Machine-learning estimates, not calculations

{"formula": "Fm-3m Fe3Al(100) on top of Im-3m W(110)", "xc": "estimated r2SCAN+rVV10", "W_sep [J/m²]": 4.8}
{"formula": "F-43m BP(111)A on top of R-3m Al4C3(0001)", "xc": "estimated r2SCAN+rVV10", "W_sep [J/m²]": 1.8}
{"formula": "Fm-3m Na2Te(110) on top of C2/m BaBiO3(010)", "xc": "estimated r2SCAN+rVV10", "W_sep [J/m²]": 0.8}
{"formula": "Fm-3m Ca(111) on Pbcn W2C(101)", "xc": "estimated r2SCAN+rVV10", "W_sep [J/m²]": 2.6}
{"formula": "Pm-3m NbRh3(100) on top of I4/mmm TiAl3(101)", "xc": "estimated r2SCAN+rVV10", "W_sep [J/m²]": 4.6}
{"formula": "Pm-3m TmIn3(111) on top of Pm-3m LuPd(111)", "xc": "estimated r2SCAN+rVV10", "W_sep [J/m²]": 2.3}
{"formula": "I-4 Zr3Te(110) on top of Fm-3m Ca(110)", "xc": "estimated r2SCAN+rVV10", "W_sep [J/m²]": 1.7}
{"formula": "P6422 TaSi2(10-10) on top of Im-3m Fe(110)", "xc": "estimated r2SCAN+rVV10", "W_sep [J/m²]": 4}